Source of all values: a machine-learned model estimating the named method's output, not calculations or measurements. Some random noise has been added.

At the ML-estimated HSE06 level, the binding energy (energy released when two neutral defects form a neutral pair) for Br at a site normally held by S and H on the S sublattice on neighbouring sites in bulk 2H-WS2 is about 1.25 eV.
When Mn on the In sublattice in the first coordination shell of Zn on the In sublattice in zinc-blende InP is treated with ML-estimated HSE06, the binding energy (neutral pair relative to its separate neutral parts, positive if bound) is 0.25 eV.
The ML-estimated HSE06 number for the neutral binding energy (referenced to the two isolated neutral defects, positive if pairing is favoured) of a pair of adjacent defects in Y2O3 (Ia-3) comprising the vanadium interstitial and Si at a site normally held by O is 3.67 eV.
Our ML-estimated HSE06 estimate of the association energy (energy released on pairing, with all species neutral) for the 1NN complex of one Ru atom in place of a host Zn atom with the H interstitial in zinc-blende ZnS is 2.47 eV.
Estimated binding energy for one W atom in an interstitial position immediately neighbouring the Re-on-Ti substitution in TiO2 (I41/amd) (remark: all defects neutral) (ML-estimated HSE06): 2.5 eV.
What does ML-estimated HSE06 give for the neutral-state binding energy of Cl at a site normally held by S next to a single Mg atom replacing Mo in bulk 2H-MoS2? 2.02 eV.
ML-estimated HSE06 neutral complex binding energy for a pair of adjacent defects in quartz-type GeO2 comprising a single Ge vacancy and the F_O substitutional defect: 6.0 eV.
For a system consisting of the nearest-neighbour pair of In occupying one Mg site and Pt occupying one Mg site in MgO (remark: all defects neutral), the ML-estimated HSE06 binding energy is 1.02 eV.
The neutral-pair binding energy for a single Te atom replacing As immediately neighbouring Ru substituting for B in BAs, according to ML-estimated HSE06, is 0.65 eV.
For a single Hf interstitial and the Si-on-O substitution side by side in CeO2 (remark: all defects neutral), the defect-defect binding energy expected from ML-estimated HSE06 is 1.0 eV.
This section concerns monolayer MoS2 containing Cl on the S sublattice and W occupying one Mo site as nearest neighbours, whose binding energy (drop in energy from two distant neutral defects to one neutral pair) in ML-estimated HSE06 is 1.3 eV.
